Surrogate-model predictions (not simulated directly).

Ba0.5Ca0.5Zr0.75Sn0.25O3/La0.5Y0.5Al0.25Sc0.75O3 on KTaO3(001) / an ML model of a dielectric-dependent hybrid + SOC (remark: this method failed a lab check) / conduction band offset ΔE$_{c}$ (positive if lower in Ba$_{0.5}$Ca$_{0.5}$Zr$_{0.75}$Sn$_{0.25}$O$_{3}$): 0.94 eV
KTa$_{0.5}$Nb$_{0.5}$O$_{3}$/K$_{0.5}$Na$_{0.5}$NbO$_{3}$ heterostructure, pseudomorphic on BaSnO$_{3}$(001) / an ML model of a dielectric-dependent hybrid + SOC (remark: this method failed a lab check) / valence band offset ΔE$_{v}$ (positive if lower in K$_{0.5}$Na$_{0.5}$NbO$_{3}$): -0.08 eV
hafnium manganese germanide Hf$_{3}$Mn$_{4}$Ge$_{4}$ [No. 71], (112) facet / ML-r²SCAN / E$_{ad}$ of N using r²SCAN: -1.61 eV
barium molybdenum oxide BaMoO$_{4}$ [No. 13], Ba–Mo antisite pair, charge: 0 / ML-r²SCAN / defect formation energy E$_{form}$ of a closely spaced antisite pair: 6.18 eV
Fm-3m Al(110) on Fm-3m LiI(100), fit 2 / ML-r2SCAN+rVV10 with HSE06 band edges (remark: this method failed a lab check) / Φ$_{Bn}$: 2.62 eV
CsI3 [Fdd2], Ba on Cs's site / ML-r2SCAN+rVV10 with HSE06 band edges (remark: further charges may be stable) / (+1/0) defect level above the top of the valence band: 1.86 eV
calcium nickel iridium germanide CaNiIrGe$_{2}$ [No. 119] / ML-r²SCAN / formation energy: -0.62 eV per atom
Au alloyed with Ti (T = 450 K) / ML-r²SCAN / free energy change per solute atom on segregation from the bulk to grain boundaries: -0.14 eV
potassium silver barium selenide K$_{5}$Ag$_{13}$Ba$_{9}$Se$_{18}$ [No. 157] / ML-r2SCAN+rVV10 / estimated band gap: 1.21 eV
ZnCdGe2Sb4 [I-4] / ML-r²SCAN / r2SCAN-BTE orientationally averaged lattice thermal conductivity at room temperature in the isotopically pure limit: 8.5 W/mK
LuCo(CN)6·4H2O [Cmcm] / ML-HSE / estimated band gap: 6.18 eV
crystalline Hf$_{3}$TiC$_{4}$ electrode on amorphous Al$_{2}$O$_{3}$, interfacial oxygen 4.5 nm⁻² / ML-r²SCAN (remark: a learned potential made the glass; this method failed a lab check) / effective workfunction Φ$_{eff}$: 3.65 eV
FFr$_{2}$Si$_{2}$ [No. 139] / ML-r²SCAN / shear modulus: 8.3 GPa
titanium iridium oxide Ti$_{2}$Ir$_{2}$O [No. 10], (001) facet / ML-r2SCAN+rVV10 / WF: 4.93 eV
CdCu$_{2}$S$_{2}$Se$_{2}$Si [No. 5], N$_{\mathrm{S}}$ defect / ML-HSE (remark: further charges may be stable) / (0/-1) defect level above the top of the valence band: 0.50 eV
cerium yttrium thorium nitride CeY$_{3}$Th$_{10}$N$_{10}$ [No. 141] / ML-r²SCAN / bulk elastic modulus: 137 GPa
bilayer V$_{2}$CSe$_{2}$ / ML-r2SCAN+rVV10 (remark: this method failed a lab check) / work of separation W$_{sep}$: 0.389 J/m2
silver indium aluminum telluride AgIn$_{4}$AlTe$_{8}$ [No. 111] / ML-r2SCAN and r2SCAN+rVV10 / ε(0): 12.1
YSi$_{2}$(10$\bar{1}$0) (P6/mmm)/ScTaO$_{4}$(110) (P2/c) interface, fit 2 / ML-r2SCAN+rVV10 (remark: this method failed a lab check) / W$_{sep}$: 0.81 J/m2
Pt$_{3}$Sb electrode on amorphous ZrO$_{2}$ / ML-r²SCAN (remark: a learned potential made the glass) / unrelaxed work of separation: 0.61 J/m2
amorphous Zr64Si28Cr8 oxide / ML-r2SCAN with HSE06's shift (remark: a learned potential made the glass; this method failed a lab check) / estimated optical band gap E$_{g}$ from the Tauc plot: 4.67 eV
α-Cr, dilute Mn impurity / ML-r²SCAN / solution energy referenced to the solute's elemental chemical potential: 0.26 eV
Pm-3m CsPbCl3(110) on R-3c Al2O3(0001) / ML-r2SCAN+rVV10 with HSE06 band edges / valence band offset ΔE$_{v}$ (positive if lower in Al$_{2}$O$_{3}$): 2.75 eV
a-SiO$_{2}$/a-HfO$_{2}$ heterostructure with a ternary oxide interlayer of 75 cation% P and 25 cation% Lu / ML-r²SCAN (remark: a learned potential made the glass; this method failed a lab check; the HfO2 is largely crystalline) / ΔV$_{T}$: -0.378 V